{"compound": "gadolinium oxyorthosilicate", "space_group": "#62", "system": "(210) facet", "method": "ML-r2SCAN", "ionization potential [eV]": 6.42}
{"compound": "AsBiO19TaV5", "space_group": "#1", "system": "(001) facet", "method": "ML-r2SCAN+rVV10", "ionization potential [eV]": 8.45}
{"compound": "Al3Be6Li3Po8S4", "space_group": "#2", "system": "(01-2) facet", "method": "ML-r2SCAN", "ionization potential [eV]": 5.23}
{"compound": "O8Ra4RuSi", "space_group": "#216", "system": "(310) facet", "method": "ML-r2SCAN", "ionization potential [eV]": 2.17}